Estimates, from a fitted model

ML-estimated band gap energy [eV]:
K4ZnGe0.05P1.95 = 1.59
Cs2SnI1.33Br4.67 = 2.22
Sn0.06Pb0.94O = 2.26
Br3I = 1.80
Ga0.97In0.03P = 2.25
Cu1.8048Si0.1152O0.96N0.12 = 2.10
La3CuPS7 = 2.54
ordered ZnTe0.75Se0.25 = 2.16
S0.15P0.85 (Im-3m) = 1.17
Ag3CCl7 = 3.80
BaCe2CoO6 = 2.21
Eu3NbAs3O = 0.70
B2MoSr0.04Pb5.96O12 = 2.89
MnRu2O6 = 0.39
Lu0.1Dy0.9VO4 = 3.69
HoFe0.75Cr0.25O3 = 1.95
K3In3Ga2Sn3Te15 = 1.10
K2TiAg2S4 = 2.29
Ge0.96N0.04 = 0.56
Sm3ScS6 = 1.71
PtSeS = 0.85
GdMoBrO4 = 2.93
H18Bi2BrF6N = 4.13
Cs2HgGe3Se8 = 2.17
Pb0.3Sn0.53Se0.47Te0.7 = 0.29
ZnSe0.9Te0.1 = 2.44
Ag2Ga2SiS6 = 3.07
Sm3As3W2O18 = 3.77
Cs2Zn4CdSi2Se10 = 2.88
MgLiPSe4 = 2.35
NaGeAsS4 = 2.46
TeAsI = 1.28